Provenance: each value below was estimated by a machine-learned model emulating the named method, and none was calculated or measured. Some random noise has been added.

For reference, the ML-estimated DFT (r2SCAN) impurity-modified work of separation for Pb (001) on NiSi (011) with 3.0e14 N atoms per square centimetre between them (remark: not checked against measurements) is 1.14 J m⁻².
ML-estimated DFT (r2SCAN) predicts the best-site segregation energy for interstitial C at the interface between WGe$_2$ and Si (110) (remark: an idealized interface) to be -1.23 eV.
At the ML-estimated hybrid DFT (HSE06) level, the binding energy (neutral pair from neutral constituents, > 0 is attractive) for Sc on Si's site next to Ta on Si's site in 3C-SiC (F-43m) is 2.0 eV.
For reference, the ML-estimated hybrid DFT (HSE06) association energy (neutral pair from neutral constituents, energy released on pairing) for As on O's site next to interstitial S in anatase TiO2 (I41/amd) is 2.25 eV.
In ML-estimated DFT (r2SCAN), the interfacial segregation energy associated with substitutional Sb on the Si site at an interface site in the alpha-FeSi$_2$/Si (100) stack (remark: an idealized interface) is about -0.53 eV.
Here the segregation energy (energy change on moving the dopant from inside the semiconductor to its most stable interface site) for H at an interstitial site sitting between the Zr$_2$Si film and the Ge (111) surface (remark: an idealized interface) is given by ML-estimated DFT (r2SCAN) as about -1.5 eV.
Result for the Re–N complex ($\mathrm{Re_{La}}$–$\mathrm{N_{i}}$) in A-lanthana, ML-estimated hybrid DFT (HSE06) level, binding energy (positive if they attract) (between neutral defects): 3.7 eV.
In this work, the relaxed separation work for the interface between Sn (100) and ε-TaN-structured TaN (10-11) containing Mg at a coverage of 1.08 ML (remark: this method has passed no lab check, and failed one on pairs that react) at the ML-estimated r2SCAN+rVV10 level is 1.85 J m⁻².
The bulk-to-interface segregation energy for one B atom in an interstitial position at the boundary between Si (100) and a film of SiO$_2$ (remark: an idealized interface; a learned potential made the glass), according to ML-estimated DFT (r2SCAN), is -1.8 eV.
For CaO (001) covered first with 1.0e15 B atoms per square centimetre and then with TiAl (101) (remark: not checked against measurements), we find the ML-estimated DFT (r2SCAN) work of separation (relaxed separated slabs minus the joined interface, per unit area, with the impurity on its preferred side) to be about 0.8 J m⁻².
